Machine-learning estimates, not calculations

Task: estimate the ML-estimated r2SCAN+rVV10 result for the Pt(111)–Ta₂O₅(111) (B-type pentoxide structure) interface (remark: this method failed a lab check: a work of adhesion's change between two substrates).
Answer: work of separation 1.05 J m-2

Q: What does ML-estimated r2SCAN+rVV10 give for orthorhombic VB(010)/cubic CoAl(110)?
A: The work of separation is 4.62 J m-2.